Estimated by a model fitted to DFT

Compound  Symmetry  Case  Method  Result
3C-SiC  -  Si-site Sn with an adjacent Si vacancy with charge -2  ML-predicted r2SCAN  diffusion barrier 3.7 eV
GeO2  P42/mnm  nitrogen migration by the interstitial mechanism, rutile, charge +2  surrogate r2SCAN  long-range migration barrier 1.08 eV
HfO2  -  interstitial Fe with charge +1, monoclinic  estimated r2SCAN  migration energy 2.83 eV
silicon  -  C interstitial with charge +2  estimated r2SCAN  rate-limiting migration barrier 0.84 eV